Estimates, from a fitted model

Each compound, then its ML-estimated band gap [eV]
Pnma CsIn(WO3)2 = 1.3
Bi(ClO3)3 = 4.6
Na2GaF5 = 8.6
Ag2CdS4Sn = 1.8
MgIn0.94Al0.06GaSe4 = 2.6
Cu3SnS3Ba = 1.6
Na2In2SnSe6 = 2.2
ZnS0.22O0.78 = 2.9
Hg0.1Cd0.9S = 2.1
Ba9Zr3Sn2Se19 = 1.5
Zn(TlTe2)2 = 0.66
InSb2S4H = 1.9
Ba2LaInTe5 = 1.4
Cmcm Ba3WBr2O5 = 4.1
SrYRbS3 = 3.9
RbFe3H6S2O14 = 2.5
K2InAgCl6 = 3.6
CdBi0.8Tb0.2BrO2 = 2.9
NiBr1.2Cl0.8 = 2.9
SrPb0.99Hg0.01O3 = 1.8
P4/nmm BiCuOS0.28Se0.72 = 0.9
F-43m In0.85Ga0.15As = 0.50
RbIn2Ag4Sb3S10 = 1.9
P4/nmm MgCuSF = 3.3